| Compound | Symmetry | Method | Result |
|---|---|---|---|
| nickel oxide Ni$_{2}$O$_{3}$ | Fdd2, no. 43 | ML-HSE06 | largest atomic moment 1.40 μB |
| barium indium selenide Ba$_{2}$In$_{2}$Se$_{5}$ | Pbca, no. 61 | ML-r2SCAN | longitudinal sound speed 3.31 km/s |
| Rh$_{2}$InBi$_{2}$ intermetallic | P2$_{1}$/m, no. 11 | ML-r2SCAN | reflectance (633 nm) 55.6 % |
| Y$_{6}$IrAu intermetallic | Pm$\bar{3}$, no. 200 | ML-r2SCAN | mean interband ε2 from 800 to 2500 nm 34.8 |
| MnCo3Si4 | R3 | ML-r2SCAN | elastic constant (C11) 428 GPa |
| VSrO$_{3}$F | Pnma, no. 62 | ML-r2SCAN+rVV10 | widest phonon gap 133 cm-1 |
| magnesium gallium tin arsenide MgGa$_{2}$SnAs$_{4}$ | I$\bar{4}$2m, no. 121 | ML-r2SCAN+rVV10 | widest phonon gap 29 cm-1 |
| thallium gallium iodide Tl$_{2}$GaI$_{3}$ | Pnnm, no. 58 | ML-r2SCAN+rVV10 | predicted least direct gap 1.95 eV |